ML-r²SCAN predicts that Au2 Sn1 Sr1 Zn1 (space group I-4m2, tetragonal) has a stiffness matrix element C44 of 19.9 GPa. ML-r²SCAN predicts that As1 O4 Te1 (space group Cc, monoclinic) has an average sound velocity of 2.46 km/s.